## K2MgZnAg2S4 (P-1)
ML-r2SCAN+rVV10 shifted to the HSE06 gap results
refractive index at 589 nm for light polarized along c: 2.22

## monoclinic Na8Y6Tl2P2O21 (No. 12)
ML-r2SCAN shifted to the HSE06 gap results
refractive index at 589 nm for light polarized along c: 1.86